Surrogate-model predictions

ML-r2SCAN+rVV10 predicts that Fm-3m K2Te (111) on a P-3m1 SrMg2Bi2 (0001) substrate has a work of separation of 0.39 J/m².

ML-r2SCAN+rVV10 gives F-43m BeS (110) on a Fm-3m Li2Se (110) substrate a work of separation of 0.37 J/m².

ML-r2SCAN+rVV10 predicts that Pm-3m RuAl (111) on a P6_3mc CdSe (10-10) substrate (remark: this method failed a lab check: work of separation) has a work of separation of 2.4 J/m².

ML-r2SCAN+rVV10 predicts that I4/mcm W5Si3 (110) on a P3_121 AlAsO4 (10-12) substrate (remark: this method failed a lab check: work of separation) has a work of separation of 2.96 J/m².

ML-r2SCAN+rVV10 predicts that R-3m Bi (0001) on a P-3m1 MgBe2N2 (0001) substrate (remark: this method failed a lab check: work of separation) has a work of separation of 0.35 J/m².

ML-r2SCAN+rVV10 gives P6_3/mmc C (0001) on a Fm-3m Al (100) substrate a work of separation of 0.23 J/m².

ML-r2SCAN+rVV10 predicts that Fm-3m Pt (111) on a P4/mmm CuAu (110) substrate has a work of separation of 3.51 J/m².

ML-r2SCAN+rVV10 predicts that Pnnm CrB4 (100) on a Cmc2_1 Bi2GeO5 (100) substrate (remark: this method failed a lab check: work of separation) has a work of separation of 3.54 J/m².

ML-r2SCAN+rVV10 gives Fm-3m AcH2 (111) on a Pm-3m Ti3AlC (100) substrate a work of separation of 1.76 J/m².

ML-r2SCAN+rVV10 predicts that Fddd RuAl2 (111) on a Fm-3m Mg2Ge (110) substrate has a work of separation of 1.65 J/m².

ML-r2SCAN+rVV10 predicts that Fm-3m Pt(111) on P21 Te2O5(001) (remark: this method failed a lab check: work of separation) has a work of separation of 1.16 J/m².

ML-r2SCAN+rVV10 gives Pm-3m Ca3SnO (110) on a F-43m CdS (110) substrate a work of separation of 1.26 J/m².